Neither calculated nor measured, every value below is a machine-learned model's estimate of what the named method would find. Some random noise has been added.

The predicted defect binding energy (pair and separate parts all uncharged, positive means bound) for a complex of substitutional oxygen on the Mo site and tin occupying one Te site at nearest-neighbour separation in 1L MoTe₂, using ML-hybrid DFT (HSE06), is 0.88 eV.
Here the neutral complex binding energy for 1L MoTe₂ containing the selenium-on-Mo substitution and sulfur at a site normally held by Mo as nearest neighbours is given by ML-hybrid DFT (HSE06) as about 1.1 eV.
Using ML-hybrid DFT (HSE06), we find that the binding energy (positive = bound) for neutral pair from neutral constituents for a defect pair of silver at an interstitial site and scandium at an interstitial site in hexagonal BN is 1.1 eV.
Here the pairing energy for neutral pair from neutral constituents (energy cost of separating the pair) for the complex formed by substitutional tantalum on the zinc site and interstitial vanadium in cubic TeZn is given by ML-hybrid DFT (HSE06) as 2.30 eV.
